Crystal  Symmetry  System  Theory  Remark  Result
Li3Cd2SbO6  No. 12  -  ML-r2SCAN meta-GGA  -  electronic permittivity by r2SCAN 3.8
Sr2TiO3(O2)  No. 19  -  ML-r2SCAN meta-GGA  -  bulk modulus 81 GPa
Al4Ga4TeS8  No. 146  -  ML-r2SCAN meta-GGA  -  shear modulus 17 GPa
SbAsSe3(100) surface  No. 12  -  ML-RPBE  -  adsorption energy of N by RPBE 2.2 eV
VPd2/Si (111) metal-semiconductor junction, with segregated Zr  -  -  ML-r²SCAN with HSE06 band edges  this method failed a lab check  electron barrier 0.5 eV
NiAl(110) on Ta2O5(111) (B-type pentoxide structure)  -  -  ML-r²SCAN+rVV10 with HSE06 band edges  -  electron barrier 0.9 eV
ordered Sn0.75Ge0.25O2  No. 71  Cu interstitial, Δμ at the growth limit of lowest defect ΔHf  ML-r²SCAN with HSE06 band edges  further charges may be stable  formation energy with Fermi level in mid gap 0.7 eV
Al0.0625Ga0.9375P0.1875Sb0.8125/ZnMgTe (Zn content 50%) heterostructure, pseudomorphic on GaSb(001)  -  -  ML-HSE06 + SOC  this method failed a lab check  hole barrier from the first layer into the second 1.0 eV